Formula & Space group & Theory & ρλ along the worst axis [×10⁻¹⁶ Ω m²] \\
\hline
Mg3Fe15Ag2Ir20 & R-3m & ML-DFT-r2SCAN & 41.5 \\
tetragonal LaMg$_4$ScPb$_2$Au$_8$ & No. 123 & ML-DFT-r2SCAN & 19.5 \\
tetragonal Ti$_4$RhNi$_5$ & No. 123 & ML-DFT-r2SCAN & 28.7 \\
tetragonal YThTa$_2$Os$_2$Rh$_4$ & No. 139 & ML-DFT-r2SCAN & 25.3 \\